Estimates for ideal, clean interfaces

We ran ML-predicted r2SCAN+rVV10 on the W5Si3(100)/LaBi(100) interface and found that its work per unit area to separate the interface into two free surfaces is 1.8 J/m².
We ran ML-predicted r2SCAN+rVV10 on the Be(0001)/Hf-terminated SrHfO3(010) (orthorhombic perovskite type) interface (remark: this method failed a lab check: a work of adhesion's change between two substrates) and found that its reversible work per unit area to separate the interface into two free surfaces is 1.17 J/m².
We ran ML-predicted r2SCAN+rVV10 on the trigonal La2O3(0001)/Pb3O4(110) interface and found that its work per unit area to separate the interface into two free surfaces is 0.58 J/m².
When the t-ZrO2(100)/CsICl2(10-11) interface is calculated with ML-predicted r2SCAN+rVV10, the work per unit area to separate the interface into two free surfaces is 0.77 J/m².
We ran ML-predicted r2SCAN+rVV10 on Zn(0001) on HfO2(111) (baddeleyite structure) (remark: this method failed a lab check: a work of adhesion's change between two substrates) and found that its reversible work per unit area to separate the interface into two free surfaces is 0.55 J/m².
We ran ML-predicted r2SCAN+rVV10 on the W2C(101)/LaSeF(0001) interface (remark: this method failed a lab check: work of separation) and found that its work per unit area to separate the interface into two free surfaces is 1.38 J/m².
When the FeRh(110)/ScAl3(100) interface is calculated with ML-predicted r2SCAN+rVV10, the work per unit area to separate the interface into two free surfaces is 3.66 J/m².
When the Nb3Sn(100)/Ru(10-10) interface is calculated with ML-predicted r2SCAN+rVV10, the work per unit area to separate the interface into two free surfaces is 4.83 J/m².